compound; theory; remark; Schottky barrier to the conduction band [eV]
Ti2In5 on AlN(0001); ML-r2SCAN with HSE06 band edges; this method failed a lab check; 2.46
MgRh/ZnSe(110); ML-r2SCAN with HSE06 band edges; this method failed a lab check; 0.88
YZn12/CdZnTe2(001); ML-r2SCAN with HSE06 band edges; this method failed a lab check; 0.48
MgRh on diamond(110); ML-r2SCAN with HSE06 band edges; this method failed a lab check; 4.16
NiP3 on Ge(111); ML-r2SCAN with HSE06 band edges; this method failed a lab check; 0.46
VP4/Si(111); ML-r2SCAN with HSE06 band edges; this method failed a lab check; 0.40
CuAl2/Si(111), with segregated Bi; ML-r2SCAN with HSE06 band edges; this method failed a lab check; 0.41
V3Ir/AlN(10-10); ML-r2SCAN with HSE06 band edges; this method failed a lab check; 2.62
Ta3Au/Ge(110); ML-r2SCAN with HSE06 band edges; this method failed a lab check; 0.53
VB2 on AlGaN2(000-1); ML-r2SCAN with HSE06 band edges; this method failed a lab check; 1.65
ErAs/GaN(10-10); ML-r2SCAN with HSE06 band edges; "this method failed a lab check; 4f levels left out"; 1.00
NbIr3/Ge(111); ML-r2SCAN with HSE06 band edges; this method failed a lab check; 0.63
HfSi/ZnO(0001); ML-r2SCAN with HSE06 band edges; this method failed a lab check; -0.86
MgIn/diamond(111); ML-r2SCAN with HSE06 band edges; this method failed a lab check; 4.33
ZrRu on AlN(0001); ML-r2SCAN with HSE06 band edges; this method failed a lab check; 2.52
Ru2B3/3C-SiC(001); ML-r2SCAN with HSE06 band edges; this method failed a lab check; 0.59